Machine-learning estimates, not calculations

Q: What does ML-estimated r2SCAN+rVV10 give for an Y(0001) coating on Ti-ended CaTiO₃(010) (remark: this method failed a lab check: a work of adhesion's change between two substrates)?
A: The work of separation is 2.69 J m-2.

Q: What does ML-estimated r2SCAN+rVV10 give for Ir₂Si(100) grown on Rb₂Te(110) (remark: this method failed a lab check: work of separation)?
A: The work of separation is 0.99 J m-2.